* C2SeY4 (0001) surface (space group R-3m): ML-r²SCAN surface energy σ 0.8 J m⁻²
* Cu2La8Pt (001) surface (space group C2/m): ML-r²SCAN electron work function 2.8 eV
* KHSO4 (space group P21/c), (011) surface, from the bulk band edges: ML-r2SCAN+rVV10 VBM depth below vacuum 7.2 eV
* H11Hg5Tl (space group C2/m), Tl vacancy diffusion, ion charge: 1, path: the easiest: ML-HSE06 on a learned potential's paths barrier height for migration 0.9 eV
* amorphous Ga16Ge17Sb9Te45Se13 (at.%): ML-r2SCAN+D3 (remark: a learned potential made the glass) formation energy -0.1 eV per atom
* interface of Zn0.625Cd0.375Se0.3125Te0.6875 with In0.4375Ga0.5625As0.75Sb0.25 on GaSb(001): ML-HSE06+SOC (remark: this method failed a lab check) hole barrier from Zn0.625Cd0.375Se0.3125Te0.6875 into In0.4375Ga0.5625As0.75Sb0.25 -0.5 eV
* MgO4W (space group P2/c), substitutional Al on the Mg site: ML-HSE (remark: further charges may be stable) acceptor level (0/1−) above Ev 4.7 eV
* Ni3WO6 (space group R3), neutral Ni vacancy, Ni-rich: ML-r2SCAN+U E_form 4.1 eV
* amorphous Ge19Si13Te35Se33 (at.%): ML-r2SCAN+D3 (remark: a learned potential made the glass) formation energy -0.1 eV per atom
* Am7N16O8SbTa8 (space group P1): ML-HSE formation energy from the elements -1.7 eV per atom
* amorphous Sb38Te57Se5 (at.%): ML-HSE (remark: a learned potential made the glass) estimated Eg (without band tails) 1.2 eV
* La impurity in Ir at T = 400 K: ML-r²SCAN free energy change per solute atom on segregation from the bulk to grain boundaries -2.2 eV
* amorphous As91Y9 oxynitride with 17% N: an ML model of a learned potential density 4.0 g/cm3
* amorphous Ge35Te20S45 (at.%): ML-r2SCAN+rVV10 (remark: a learned potential made the glass) density 3.7 g/cm3
* Pd2SnY (space group P63/mmc): ML-r²SCAN electron-phonon resistivity at 300 K 18 μΩ·cm
* Ba2FN (311) surface (space group Fd-3m), from the bulk band edges: ML-HSE VBM depth below vacuum 2.2 eV
* Ga7Se10 (01-12) surface (space group R32), from the bulk band edges: ML-r2SCAN+rVV10 VBM depth below vacuum 5.9 eV
* CsSe4VY2 (space group Cmcm), neutral vacancy on the vanadium sublattice, V-rich: ML-r²SCAN E_form 0.4 eV
* Ag2Mo3Na4O12 (space group Pbam): ML-r²SCAN K0 46 GPa
* MoS2(0001) [P63/mmc]/MgSb2O6(100) [P42/mnm] heterojunction: ML-r2SCAN+rVV10 with HSE06 band edges hole barrier from MoS2 into MgSb2O6 3.2 eV
* CaHf2P6Sc3 (space group C2/m): ML-r²SCAN unscreened plasma frequency 3.6 eV
* amorphous La60Ni40 oxynitride with 27% N: ML-r2SCAN+rVV10 (remark: a learned potential made the glass) elastic modulus (E) 77 GPa
* Al2Ba3O8Zr (space group P-3m1): ML-HSE optical permittivity ε_opt 3.5
* Ba12SnTe3As12 (space group P21/c): ML-r2SCAN+rVV10 hole effective mass 1.7 m_e
* CuAg3 (space group Pm-3m): ML-r²SCAN electron-phonon resistivity at 300 K 2.5 μΩ·cm
* Zr4O5N2 (space group P1): ML-r²SCAN low-frequency dielectric constant 24
* Fm-3m LiI(100) on F-43m GaAs(110): ML-r2SCAN+rVV10 with HSE06 band edges hole barrier from LiI into GaAs -1.5 eV
* B7Y4 (space group P21/c), neutral vacancy on the Y sublattice, Y-rich: ML-r²SCAN E_form 3.6 eV
* Zn0.5Mg0.5Se/ZnSe on InP(001): ML-HSE06+SOC (remark: this method failed a lab check) hole barrier from Zn0.5Mg0.5Se into ZnSe -0.5 eV
* RbOH (space group P21/m): ML-r²SCAN K0 21 GPa
* AuO6SbZn2 (space group Pmna): ML-r2SCAN+rVV10 conduction-band effective mass 1.1 m_e
* La2O3(0001) [P-3m1]/MgO(100) [Fm-3m] heterojunction: ML-r2SCAN+rVV10 with HSE06 band edges hole barrier from La2O3 into MgO 0.0 eV